crystal  functional  remark  effective work function [eV]
crystalline Hf3ZrN4 on HfSiO4  ML-DFT (r2SCAN)  a learned potential made the glass; this method failed a lab check  4.77
MoTa on HfO2, with 4.5 interfacial O atoms per nm²  ML-DFT (r2SCAN)  a learned potential made the glass; this method failed a lab check  4.09
crystalline Ta3ScN4 on SiO2  ML-DFT (r2SCAN)  a learned potential made the glass; this method failed a lab check  4.22
crystalline Pd3ZrN4 on amorphous ZrO2 with 4.5 O/nm² between them  ML-DFT (r2SCAN)  a learned potential made the glass; this method failed a lab check  4.71
ZnZr on amorphous SiO2  ML-DFT (r2SCAN)  a learned potential made the glass; this method failed a lab check  3.88
BeNb on ZrO2  ML-DFT (r2SCAN)  a learned potential made the glass; this method failed a lab check  3.85
AuZn on HfO2  ML-DFT (r2SCAN)  a learned potential made the glass; this method failed a lab check  4.03
LaAl on Al2O3  ML-DFT (r2SCAN)  a learned potential made the glass; this method failed a lab check  3.39
Zr3Co on amorphous HfSiO4 with 7 O/nm² between them  ML-DFT (r2SCAN)  a learned potential made the glass; this method failed a lab check  3.87
BaZr on amorphous Al2O3  ML-DFT (r2SCAN)  a learned potential made the glass; this method failed a lab check  3.26
Fe3Ni on HfO2  ML-DFT (r2SCAN)  a learned potential made the glass; this method failed a lab check  4.19
W3Al on Al2O3, with 2 interfacial O atoms per nm²  ML-DFT (r2SCAN)  a learned potential made the glass; this method failed a lab check  4.15
crystalline IrNi on HfO2, with 7 interfacial O atoms per nm²  ML-DFT (r2SCAN)  a learned potential made the glass; this method failed a lab check  5.86
HfSr on HfO2  ML-DFT (r2SCAN)  a learned potential made the glass; this method failed a lab check  3.26
crystalline Y3Pd on HfSiO4, with 7 interfacial O atoms per nm²  ML-DFT (r2SCAN)  a learned potential made the glass; this method failed a lab check  3.65
crystalline Zr3MoC4 on Al2O3  ML-DFT (r2SCAN)  a learned potential made the glass; this method failed a lab check  3.91